Machine-learning estimates, not calculations

With ML-predicted r²SCAN+rVV10, we obtain for Pm-3m ThRh3(111) on Pm-3m BaSnO3(100) (remark: this method failed a lab check: work of separation) a work of interfacial separation of 2.3 J/m². With ML-predicted r²SCAN+rVV10, we obtain for tetragonal Ni₃P(110)/fcc Ni(110) a work of interfacial separation of 3.5 J/m². With ML-predicted r²SCAN+rVV10, we obtain for P63mc BeO(0001)A on R-3m SmSI(0001) a work of interfacial separation of 0.3 J/m². Calculations on bcc Cs(110)/hexagonal NaO(101̄0) with ML-predicted r²SCAN+rVV10 (remark: this method failed a lab check: work of separation) yield a work of interfacial separation of 0.6 J/m². Calculations on La(111) on HfSi2(101) (C49 structure) with ML-predicted r²SCAN+rVV10 (remark: this method has passed no lab check, and failed one on pairs that react) yield a work of separation (WoS) of 2.7 J/m². With ML-predicted r²SCAN+rVV10, we obtain for I4/mmm NbGa3(112) on Fm-3m TmN(100) (remark: this method failed a lab check: work of separation) a work of interfacial separation of 1.7 J/m². Calculations on Fm-3m InTe(100) on Fmmm Rb2P3(111) with ML-predicted r²SCAN+rVV10 (remark: this method failed a lab check: work of separation) yield a work of interfacial separation of 0.5 J/m². With ML-predicted r²SCAN+rVV10, we obtain for R3m NiS(02-21) on Pm-3n V3Sb(110) a work of interfacial separation of 4.7 J/m². Calculations on B₂₇-TiB(101)/tetragonal Ba₂PbO₄(112) with ML-predicted r²SCAN+rVV10 (remark: this method failed a lab check: work of separation) yield a work of interfacial separation of 4.4 J/m². Calculations on Na(110) on top of Si-terminated La₂SiO₅(010) with ML-predicted r²SCAN+rVV10 (remark: this method failed a lab check: a work of adhesion's change between two substrates) yield a work of separation (WoS) of 0.6 J/m². Calculations on P42/mnm MoO2(101) on P-62m Pd2Ge(11-21) with ML-predicted r²SCAN+rVV10 yield a work of interfacial separation of 1.8 J/m². With ML-predicted r²SCAN+rVV10, we obtain for tetragonal WSi₂(001)/fergusonite GdNbO₄(110) (remark: this method failed a lab check: work of separation) a work of interfacial separation of 1.5 J/m². Calculations on trigonal NiTe₂(0001)/tetragonal InGaSb₂(100) [zincblende (110)] with ML-predicted r²SCAN+rVV10 (remark: this method failed a lab check: work of separation) yield a work of interfacial separation of 0.4 J/m². Calculations on Pm-3m CoAl(111) on C2/m Nb2Se(001) with ML-predicted r²SCAN+rVV10 yield a work of interfacial separation of 2.5 J/m². With ML-predicted r²SCAN+rVV10, we obtain for fcc Pt(110)/InSe(0001) (P6₃/mmc) (remark: this method failed a lab check: work of separation) a work of interfacial separation of 1.3 J/m². With ML-predicted r²SCAN+rVV10, we obtain for AlB2-type YbSi₂(101̄1)/orthorhombic Y₃Ge₄(001) a work of interfacial separation of 2.1 J/m². Calculations on tetragonal Zr₂Ni(101)/cubic TaC(100) with ML-predicted r²SCAN+rVV10 yield a work of interfacial separation of 3.3 J/m². With ML-predicted r²SCAN+rVV10, we obtain for hexagonal Ti(0001)/hexagonal Zr₅Si₃(101̄0) a work of interfacial separation of 4.2 J/m². Calculations on Fd-3m HfMo2(111) on Fd-3m Ge(111) with ML-predicted r²SCAN+rVV10 (remark: this method failed a lab check: work of separation) yield a work of interfacial separation of 3.3 J/m². With ML-predicted r²SCAN+rVV10, we obtain for Fm-3m K2Pt(110) on Fm-3m BaF2(110) a work of interfacial separation of 0.5 J/m². Calculations on hexagonal YGa₂(0001)/C15 ZrW₂(111) with ML-predicted r²SCAN+rVV10 yield a work of interfacial separation of 4 J/m². Calculations on CsCl-type PrCd(100)/anti-ThCr2Si2-type Gd₂BiO₂(001) with ML-predicted r²SCAN+rVV10 yield a work of interfacial separation of 2.9 J/m². With ML-predicted r²SCAN+rVV10, we obtain for Pnma LaCrO3(110) on R-3 ZnPdF6(01-12) a work of interfacial separation of 1.4 J/m². With ML-predicted r²SCAN+rVV10, we obtain for bcc Ra(110)/tetragonal CuMnAs(001) a work of interfacial separation of 1.9 J/m².